# Learned estimates of DFT results for possibly hypothetical materials (not calculations)

Formula & Space group & Case & Theory & Remark & Result \\
\hline
La2Ni4ZnGa3 & No. 115 & - & ML-r²SCAN & - & plasma frequency 4.0 eV \\
scheelite-type PrAsO4 & - & absolute temperature 300 K & ML-r²SCAN & - & isotopically pure lattice thermal conductivity 8 W m⁻¹ K⁻¹ \\
KBH4 & No. 186 & - & ML-r²SCAN & - & electron effective mass 0.9 m0 \\
CuAl2 on InGaP2(001) & - & - & ML-r2SCAN with HSE06 band edges & this method failed a lab check & barrier height ΦBn 0.8 eV \\
CoNi2 & No. 38 & neutral V_Co, cobalt chemical potential at its upper limit & ML-r²SCAN & - & defect formation energy 1.7 eV \\
Er2HfMg6Zr3Sn6 & P-43m & - & ML-r²SCAN & - & plasma frequency 2.5 eV \\
NaLuS2(10-14) grown on NdSF(001) & - & - & ML-r2SCAN+rVV10 with HSE06 band edges & 4f levels left out & valence-band offset (NaLuS2 minus NdSF) 0.4 eV \\
a-Si0.8Ta0.2O1.302N0.532 & - & - & ML-HSE06 & a learned potential made the glass & estimated electronic band gap taking tail states into account 3.4 eV \\
NaSmP4O12 & No. 14 & - & ML-HSE06 & 4f levels left out & estimated band-gap energy 7.7 eV \\
Sr3Al2(TeO3)6 & No. 167 & - & ML-HSE06 & - & estimated band-gap energy 4.7 eV \\
(100)-oriented thiospinel Co2FeS4 surface & - & - & ML-BEEF-vdW, on RPBE's structures & - & E_ads of OH (BEEF-vdW) 0.5 eV \\
(10-11)-oriented Nb3W2Si3C surface & No. 193 & - & ML-r2SCAN+rVV10 & - & work function φ 4.3 eV \\